orthorhombic Pd4Pt8Si3 [Pmna, #53] by ML-r2SCAN meta-GGA → root-mean-square Fermi velocity 3.44 ×10⁵ m/s
tetragonal DyIrSi3 [I4mm, #107] by ML-r2SCAN meta-GGA → root-mean-square Fermi velocity 6.90 ×10⁵ m/s
tetragonal Au3Ga4MgY2 [P-4m2, #115] by ML-r2SCAN meta-GGA → root-mean-square Fermi velocity 7.15 ×10⁵ m/s
cubic BaPd4Y [F-43m, #216] by ML-r2SCAN meta-GGA → root-mean-square Fermi velocity 4.13 ×10⁵ m/s
orthorhombic Pd2PtSr2 [Immm, #71] by ML-r2SCAN meta-GGA → root-mean-square Fermi velocity 5.18 ×10⁵ m/s
orthorhombic MgNi3Sr3 [Cmcm, #63] by ML-r2SCAN meta-GGA → root-mean-square Fermi velocity 3.38 ×10⁵ m/s
monoclinic Ca2CsHgPd3Sn2 [Cm, #8] by ML-r2SCAN meta-GGA → root-mean-square Fermi velocity 5.11 ×10⁵ m/s
cubic Cu7S [Fm-3m, #225] by ML-r2SCAN meta-GGA → root-mean-square Fermi velocity 6.65 ×10⁵ m/s
Ni5Al6 [Fm-3m] by ML-r2SCAN meta-GGA → root-mean-square Fermi velocity 5.94 ×10⁵ m/s
orthorhombic Al2Ba3GeO [Imm2, #44] by ML-r2SCAN meta-GGA → root-mean-square Fermi velocity 3.50 ×10⁵ m/s
orthorhombic Mg3Ni22P8Sr [Pmmn, #59] by ML-r2SCAN meta-GGA → root-mean-square Fermi velocity 1.92 ×10⁵ m/s
rhombohedral Ag2La2Rh3 [R-3m, #166] by ML-r2SCAN meta-GGA → root-mean-square Fermi velocity 4.28 ×10⁵ m/s
orthorhombic Ba2GaPd2 [Fdd2, #43] by ML-r2SCAN meta-GGA → root-mean-square Fermi velocity 2.53 ×10⁵ m/s
monoclinic La2Se4SrY [P2/m, #10] by ML-r²SCAN+rVV10 → root-mean-square Fermi velocity 6.14 ×10⁵ m/s
hexagonal Al2CuRh [P6_3/mmc, #194] by ML-r2SCAN meta-GGA → root-mean-square Fermi velocity 7.34 ×10⁵ m/s
Ta3VZr8 [Immm] by ML-r2SCAN meta-GGA → root-mean-square Fermi velocity 2.33 ×10⁵ m/s
Ni4Ba3Ge [R3m] by ML-r2SCAN meta-GGA → root-mean-square Fermi velocity 2.79 ×10⁵ m/s
tetragonal In3Na3Rh2Zr4 [P4/nmm, #129] by ML-r2SCAN meta-GGA → root-mean-square Fermi velocity 3.47 ×10⁵ m/s
tetragonal Bi2NPb6S [I-4m2, #119] by ML-r²SCAN+rVV10 → root-mean-square Fermi velocity 5.12 ×10⁵ m/s
Y3ZrCa [Pm-3m] by ML-r2SCAN meta-GGA → root-mean-square Fermi velocity 2.37 ×10⁵ m/s
tetragonal CuInLa2 [P4/mmm, #123] by ML-r2SCAN meta-GGA → root-mean-square Fermi velocity 4.49 ×10⁵ m/s
tetragonal IrMg2Pd9 [P4/mmm, #123] by ML-r2SCAN meta-GGA → root-mean-square Fermi velocity 2.92 ×10⁵ m/s
monoclinic CoIrSc4 [C2/m, #12] by ML-r2SCAN meta-GGA → root-mean-square Fermi velocity 2.88 ×10⁵ m/s
monoclinic CuFeOTe [P2_1/m, #11] by ML-r2SCAN meta-GGA → root-mean-square Fermi velocity 2.79 ×10⁵ m/s